At the ML-r2SCAN level, Ca₂Pt₇InP₃ (space group I-4m2, no. 119) shows a S-wave velocity VS of 2.02 km s⁻¹.